Q: What does ML-HSE06 give for the (001) facet of monoclinic Bi₂(SO₄)₃ [#15] (from the bulk band edges)?
A: The ionization potential is 8.51 eV.

Q: What does ML-HSE06 give for the (20-1) surface of Cs2CN2 [C2/m] (from the bulk band edges)?
A: The ionization potential is 3.26 eV.

Q: What does ML-r²SCAN+rVV10 give for the (111) surface of RbBe2Al2Ge2As5 [P-1] (from the bulk band edges)?
A: The ionization potential is 4.08 eV.

Q: What does ML-r2SCAN give for the (110) facet of orthorhombic Cs₂S₂O₆·2H₂O [#62] (from the bulk band edges)?
A: The ionization potential is 6.91 eV.

Q: What does ML-HSE06 give for the (112) facet of monoclinic In₂MoO₅ [#14] (from the bulk band edges)?
A: The ionization potential is 5.80 eV.

Q: What does ML-r²SCAN+rVV10 give for the (010) facet of orthorhombic ZnBeTe₂ [#33] (from the bulk band edges)?
A: The ionization potential is 5.35 eV.

Q: What does ML-r2SCAN give for the (130) facet of monoclinic Cu₂VO₃(AsO₄) [#8] (from the bulk band edges)?
A: The ionization potential is 7.53 eV.

Task: estimate the ML-HSE06 result for the (104) facet of triclinic BaGeO₃ [#2] (from the bulk band edges).
Answer: ionization potential 6.99 eV

Q: What does ML-HSE06 give for the (10-11) facet of rhombohedral MgAl₁₀O₁₆ [#160] (from the bulk band edges)?
A: The ionization potential is 7.81 eV.

Task: estimate the ML-r2SCAN result for the (001) facet of monoclinic NpCl₃F [#12] (from the bulk band edges).
Answer: ionization potential 7.46 eV

Q: What does ML-HSE06 give for the (102) surface of Gd2B4O9 [P-1] (from the bulk band edges)?
A: The ionization potential is 8.07 eV.

Task: estimate the ML-HSE06 result for the (0001) facet of rhombohedral HgBa₂O₃ [#166] (from the bulk band edges).
Answer: ionization potential 4.07 eV

Q: What does ML-HSE06 give for the (12-32) facet of rhombohedral SnB₁₂Cl₁₂ [#146] (from the bulk band edges)?
A: The ionization potential is 7.25 eV.

Task: estimate the ML-HSE06 result for the (110) surface of MnPbO3 [C2/c] (from the bulk band edges).
Answer: ionization potential 5.65 eV

Q: What does ML-r²SCAN+U give for the (2-1-13) facet of rhombohedral VMo₃₁O₄₈ [#146] (from the bulk band edges)?
A: The ionization potential is 5.05 eV.

Q: What does ML-HSE06 give for the (100) facet of orthorhombic Rb₂AgBi [#63] (from the bulk band edges)?
A: The ionization potential is 2.16 eV.